Surrogate-model predictions

compound  method  remark  work of separation W_sep [J m-2]
cubic LaPd3(110)/orthorhombic Zn2SnO4(001) [spinel (100)] junction  ML-estimated r²SCAN+rVV10  this method failed a lab check: work of separation  2.48
CsCl-type TbZn(100)/monoclinic Hf2Te(001) junction  ML-estimated r²SCAN+rVV10  -  1.99
CoAl(110)/FeSi-type RhSi(001)  ML-estimated r²SCAN+rVV10  this method has passed no lab check, and failed one on pairs that react  3.45
tetragonal PdS(110)/cubic BP(110) junction  ML-estimated r²SCAN+rVV10  -  1.4
orthorhombic Pb2OClF(010)/orthorhombic PbZrO3(001) junction  ML-estimated r²SCAN+rVV10  -  0.63
cubic ZrMo2(111)/cubic AlP(110) junction  ML-estimated r²SCAN+rVV10  this method failed a lab check: work of separation  3.15
hexagonal Nb4AlC3(0001)/tetragonal Bi2OS2(001) junction  ML-estimated r²SCAN+rVV10  this method failed a lab check: work of separation  2.8
fcc Pt(100)/cubic MgAg(111) junction  ML-estimated r²SCAN+rVV10  -  3.95
orthorhombic Ru5Si3(010)/rock-salt HoS(100) junction  ML-estimated r²SCAN+rVV10  -  2.46
hexagonal WC(10-11)/monoclinic HgCdO2(11-1) junction  ML-estimated r²SCAN+rVV10  this method failed a lab check: work of separation  2.92
Ir(111)/C40-type TaSi2(0001)  ML-estimated r²SCAN+rVV10  this method has passed no lab check, and failed one on pairs that react  4.99
orthorhombic Cu3Ge(100)/orthorhombic Zr3AlN(021) junction  ML-estimated r²SCAN+rVV10  -  3.42